Estimates, from a fitted model

# ML-estimated band gap E_g [electronvolts]; ML-estimated highest phonon frequency [cm-1]
HfS0.37Se1.63 | 1.3, 286
rubidium silver bismuth sulfide Rb₃Ag₅Bi₆S₁₃ | 1.1, 276
gallium indium vanadium selenide Ga₀.₉₆In₀.₀₄V₄Se₈ | 0.17, 333
Sn₀.₁Ge₀.₉Sb₄Te₇ | 0.37, 167
La3Mg4Si2Cl3O11 | 6.2, 967
Mg₂FeAg₂Sb₂P | 0.36, 321
Rb2PdCl4 | 1.9, 328
Cu₄O₂.₂₅I₀.₇₅ | 1.8, 577
lithium zinc sulfide Li₂Zn₂S₃ | 3.8, 415
Rb0.4Cs0.6F | 9.8, 173
Cu₂Si₀.₅₈Sn₀.₄₂S₃ | 1.6, 540
Cs₁.₉₉K₀.₀₁AgBiBr₆ | 2.1, 178
barium strontium tantalum oxide Ba₁.₆₈Sr₀.₂Ta₁₅O₃₂ | 0.30, 790
GaVO4 | 3.0, 990
barium praseodymium silver sulfide BaPrAgS₃ | 2.4, 266
sodium zirconium oxide Na₂Zr₃O₇ | 5.1, 762
Na3VMo3O13 | 3.0, 999
InAs₀.₂₃Sb₀.₇₇ | 0.13, 205
Pbcn SrZnI4 | 4.1, 184
barium lanthanum magnesium nitride BaLaMg₂N₃ | 2.0, 588
monoclinic strontium potassium copper sulfide Sr₂KCu₃S₅ (No. 12) | 0.9, 376
Na₆Ti₃Bi₂Ge₄O₂₀ | 3.3, 863
P21/c Cu0.36Sn5.64F6 | 1.9, 359
Y(CuS)₃ | 1.7, 330